Output of a DFT surrogate for real and hypothetical materials (not calculations):

Gd6TeO12 (No. 148), at 300 kelvin by ML-DFT-r2SCAN -> isotopically pure lattice thermal conductivity 6 W/(m K)
Cd0.8125Zn0.1875Se/In0.6875Ga0.3125As0.5P0.5 heterostructure, pseudomorphic on InP(001) by ML-HSE06 + SOC (remark: this method failed a lab check) -> electron barrier from the first layer into the second 0.1 eV